formula & method & remark & CBO (barrier for electrons) [eV] \\
\hline
film of Al$_{0.8}$Er$_{0.2}$O$_{1.5}$ on SiGe & ML-r²SCAN with hybrid band edges & a learned potential made the glass; this method failed a lab check; 4f levels left out & 2.15 \\
film of Si$_{0.8}$Zr$_{0.2}$O$_{2}$ on Si & ML-r²SCAN with hybrid band edges & a learned potential made the glass; this method failed a lab check & 2.59 \\
film of Al$_{0.5}$Zn$_{0.5}$O$_{0.76}$N$_{0.33}$ on 4H-SiC & ML-r²SCAN with hybrid band edges & a learned potential made the glass; this method failed a lab check & -0.66 \\
amorphous La0.9Hf0.1O0.94N0.4 on Ge & ML-r²SCAN with hybrid band edges & a learned potential made the glass; this method failed a lab check & 1.62 \\
film of Hf$_{0.9}$Sr$_{0.1}$O$_{1.63}$N$_{0.18}$ on InGaP$_{2}$ & ML-r²SCAN with hybrid band edges & a learned potential made the glass; this method failed a lab check & 1.87 \\
film of Ge$_{2}$O$_{3}$ on Ge & ML-r²SCAN with hybrid band edges & a learned potential made the glass; this method failed a lab check & 1.48 \\
amorphous Hf0.7Nd0.3O2.15 on Si3Ge & ML-r²SCAN with hybrid band edges & a learned potential made the glass; this method failed a lab check; 4f levels left out & 1.94 \\
film of Al$_{0.9}$Dy$_{0.1}$O$_{1.6}$ on Ge & ML-r²SCAN with hybrid band edges & a learned potential made the glass; this method failed a lab check; 4f levels left out & 2.85 \\
film of DyPrO$_{3}$ on monolayer WS$_{2}$ & ML-r²SCAN with hybrid band edges & a learned potential made the glass; this method failed a lab check; 4f levels left out & 3.16 \\
film of In$_{0.5}$Ti$_{0.5}$O$_{1.5}$N$_{0.17}$ on InAlAs$_{2}$ & ML-r²SCAN with hybrid band edges & a learned potential made the glass; this method failed a lab check & 0.17 \\
film of Al$_{0.6}$Si$_{0.4}$O$_{1.7}$ on GaSb & ML-r²SCAN with hybrid band edges & a learned potential made the glass; this method failed a lab check & 3.13 \\
film of Al$_{0.8}$Zr$_{0.2}$O$_{1.37}$N$_{0.15}$ on Ge & ML-r²SCAN with hybrid band edges & a learned potential made the glass; this method failed a lab check & 2.54 \\